Neural-network predictions (not first-principles results):

lithium in silver at 650 K by ML-r2SCAN -> grain-boundary segregation free energy ΔG_seg -0.1 eV
monolayer Bi2Te3 on VSe2 by ML-r²SCAN+rVV10 with HSE06 band edges (remark: this method failed a lab check) -> Schottky barrier to the conduction band 0.0 eV
amorphous LaNbO4/single-layer WSe2 heterojunction by ML-r²SCAN with hybrid band edges (remark: a learned potential made the glass; this method failed a lab check) -> CBO (insulator relative to the semiconductor) 1.4 eV
ordered Al0.5In0.5AsO4 in I-4, at a temperature of 300 K by ML-r2SCAN -> isotopically pure lattice thermal conductivity 2.7 W/(m·K)
(100) LaN2 surface in Fd-3m by ML-r2SCAN -> workfunction 2.3 eV
(21-31) Y6SO12 surface in R-3, from the bulk band edges by ML-r2SCAN -> IP 6.2 eV
(010) Cd2ZnSe2S surface in Cmc21 by ML-r²SCAN+rVV10 -> surface energy per unit area 0.5 J/m2
(01-14) Mg4PdIn3 surface in P3m1 by ML-r2SCAN -> workfunction 3.9 eV
Li6CoBr8 in Fm-3m by ML-r²SCAN+U+rVV10 and HSE06 -> high-frequency dielectric constant ε_∞ 3.3
Rb2HfI4Br2 in I4/mmm by ML-r²SCAN+rVV10 -> effective mass of holes 0.9 mₑ
Fe2Au in I4/mmm by ML-r2SCAN -> plasma frequency 6.6 eV
cubic Si (100) covered by orthorhombic ZnSiN2 (010), coincidence cell 3 by ML-r²SCAN+rVV10 with HSE06 band edges -> valence band lineup (film measured from the substrate) -2.5 eV
Ba4FeRh2O9 in P321 by ML-r²SCAN+U and HSE06 -> low-frequency dielectric constant 18
NaCo2InS4 in I-4 by ML-r²SCAN+rVV10 -> estimated bandgap energy 1.0 eV
(010) γ-Bi2MoO6 surface by ML-r2SCAN -> surface energy per unit area 0.5 J/m2
MgCu2-type ZrW2 (100)/hexagonal InN (10-10) stack by ML-r²SCAN+rVV10 (remark: this method failed a lab check) -> work of separation (WoS) 4.1 J/m2
ZnCNO3 in P21/c by ML-r2SCAN -> bulk modulus K 52 GPa
HfAs2O7 in Pa-3 by ML-r2SCAN -> bulk modulus K 101 GPa
ordered CdBr0.5Cl1.5 in R-3m, H interstitial defect by ML-DD-RSH-CAM (remark: further charges may be stable) -> trap level E_t − E_v (-/0) 4.8 eV
Tl9YTe6 in I4/m, Y and Tl on each other's sites, charge: 0 by ML-r²SCAN+rVV10 -> swap energy ΔE_swap for two nearby atoms 0.6 eV
EuSn2In2 in R-3m by ML-r2SCAN -> heat of formation -0.4 eV/atom
silicon lanthanum boron oxynitride glass (Si0.65La0.29B0.06O1.195N0.42) by ML-r2SCAN (remark: a learned potential made the glass) -> static dielectric constant 11
BeSiP2 in C222 by ML-HSE06 -> high-frequency dielectric constant ε_∞ 8
Te0.62Si0.2La0.18O1.91 glass by ML-r²SCAN with HSE06's shift (remark: a learned potential made the glass; this method failed a lab check) -> estimated optical band gap E_g from the Tauc plot 3.8 eV